| crystal | space group | theory | zero-point energy correction [meV/atom] |
|---|---|---|---|
| Mn5 O15 Ta4 | P-3m1 | ML-r²SCAN | 63.3 |
| Co16 Hf4 Nb2 Ni7 | Pnma | ML-r²SCAN | 35.4 |
| Ba3 Cu1 Dy2 Ir1 O9 | P-1 | ML-r²SCAN | 50.3 |
| K4 Nb1 O12 Ta3 | R3 | ML-r²SCAN | 60.0 |